Q: What does ML-HSE06 + SOC give for the InxGa1−xAs (x = 0.75)/HgxMg1−xSe (x = 0.6875) heterojunction on a (001) ZnTe substrate (remark: this method failed a lab check)?
A: The VBO (In0.75Ga0.25As relative to Hg0.6875Mg0.3125Se) is 0.54 eV.